At the ML-r2SCAN+U level, Sr4TiW3O12 (P2/m) shows a mh of 2.00 m₀.
At the ML-r2SCAN level, Eu2K5Si4O13F (P21/m) shows a mh of 18.6 m₀.
According to ML-r2SCAN+U, Bi2Fe2In2LaBO12 (P21/c) has a mh of 3.8 m₀.
According to ML-r2SCAN, Bi6O8S (R-3) has a mh of 2.57 m₀.
At the ML-r2SCAN level, V2Ti2GaS8 (Imm2) shows a mh of 4.4 m₀.
According to ML-r2SCAN, Ca2TiO4 (Cm) has a mh of 3.13 m₀.
At the ML-r2SCAN level, RhAcLi2H8 (P-3m1) shows a mh of 0.61 m₀.
At the ML-r2SCAN+U level, TaScFeO5 (P21/c) shows a mh of 25.3 m₀.